Machine-learning estimates, not calculations

Fm-3m Al(100) on P-6m2 NbN(10-12) | estimated r²SCAN+rVV10 | work of separation 3.4 J/m²
Fm3̄m InTe(100) on top of Pnma PtSi(011) | estimated r²SCAN+rVV10 | work of separation 1.08 J/m²
P2₁/c Pt₅Se₄(001) on top of Cmc2₁ ZrGeTe₄(010) | estimated r²SCAN+rVV10 (remark: this method failed a lab check: work of separation) | work of separation 0.41 J/m²
Fm3̄m TbAs(100) on top of I4/mcm CoSn₂(101) | estimated r²SCAN+rVV10 | work of separation 0.98 J/m²
Fd3̄m ZnAl₂O₄(100) on top of I4/mmm Ca₂ZnN₂(001) | estimated r²SCAN+rVV10 | work of separation 1.64 J/m²
Cmcm YGe₃(010) on top of P6/mmm Li₃N(112̄0) | estimated r²SCAN+rVV10 (remark: this method failed a lab check: work of separation) | work of separation 2.01 J/m²
F4̄3m AlSb(110) on top of I4̄2m Cu₂ZnSiTe₄(110) | estimated r²SCAN+rVV10 | work of separation 0.73 J/m²
I4/mmm Y₂BiO₂(001) on top of Pbam Ru₅Si₃(010) | estimated r²SCAN+rVV10 | work of separation 2.91 J/m²